Machine-learning estimates, not calculations

Calculations on Cd on Al's site next to interstitial H in alpha-Al2O3 (R-3c) with ML-DFT-HSE06 yield an Eb for (Cd_Al–Hᵢ)²⁻ from Cd_Al⁻ + Hᵢ⁻ (energy released on pairing) of -0.1 eV.